Calculated results with some random noise added

Compound; System; Functional; Remark; Stabilization energy of the pair in Al_Si(-1) + Al_Si(0) → Al_Si–Al_Si(-1) [eV]
β-SiC; complex of one Al atom in place of a host Si atom and the Al_Si substitutional defect at nearest-neighbour separation; approximate HSE06; Al_Si(0) may not be converged; -0.06